Values estimated by a neural network

1. amorphous HfSiO₄/crystalline Nb₃TiN₄ interface: ML-DFT-r2SCAN (remark: a learned potential made the glass; this method failed a lab check) effective work function 4.04 eV
2. amorphous Al₂O₃/Ag₃Mg interface: ML-DFT-r2SCAN (remark: a learned potential made the glass; this method failed a lab check) effective work function 3.73 eV
3. amorphous ZrO₂/La₃W interface: ML-DFT-r2SCAN (remark: a learned potential made the glass; this method failed a lab check) effective work function 3.57 eV
4. amorphous HfSiO₄/crystalline Ni₃Lu interface: ML-DFT-r2SCAN (remark: a learned potential made the glass; this method failed a lab check) effective work function 4.13 eV
5. amorphous ZrO₂/crystalline W₃ZrC₄ interface: ML-DFT-r2SCAN (remark: a learned potential made the glass; this method failed a lab check) effective work function 4.00 eV
6. Hf3La on amorphous Al2O3: ML-DFT-r2SCAN (remark: a learned potential made the glass; this method failed a lab check) effective work function 3.44 eV
7. amorphous Al₂O₃/SrCu interface: ML-DFT-r2SCAN (remark: a learned potential made the glass; this method failed a lab check) effective work function 3.30 eV
8. amorphous SiO₂/Zr₃Pt interface: ML-DFT-r2SCAN (remark: a learned potential made the glass; this method failed a lab check) effective work function 3.63 eV
9. amorphous HfSiO₄/OsY interface: ML-DFT-r2SCAN (remark: a learned potential made the glass; this method failed a lab check) effective work function 3.72 eV
10. crystalline HfW on amorphous HfSiO4 with 7 O/nm² between them: ML-DFT-r2SCAN (remark: a learned potential made the glass; this method failed a lab check) effective work function 4.11 eV
11. BiLa on amorphous SiO2: ML-DFT-r2SCAN (remark: a learned potential made the glass; this method failed a lab check) effective work function 3.17 eV
12. amorphous Al₂O₃/crystalline Ru₃W interface: ML-DFT-r2SCAN (remark: a learned potential made the glass; this method failed a lab check) effective work function 4.64 eV